Estimates, from a fitted model

Columns: ML-estimated fundamental band gap [eV]; ML-estimated thermal conductivity [W/(cm K)]; ML-estimated volume per atom [Å³]; ML-estimated melting point [K]; ML-estimated characteristic Debye temperature [K]
Sm4AlSbS9: 2.22 0.0072 23 1500 276
Cmcm As2Pb3S6: 1.69 0.0069 25 870 181
BiSCl0.37I0.63: 1.65 0.0070 28 830 146
LiSn2MoF6: 2.84 0.0107 15.2 740 235
GdCd4Bi3O10: 2.78 0.0110 15.4 1300 276
LiTa0.05Nb0.95O3: 3.87 0.0381 10.6 1500 527
ZnO0.91Br0.09: 3.22 0.077 13.0 1800 385
CsHg2IBr4: 2.89 0.00256 37 570 96.8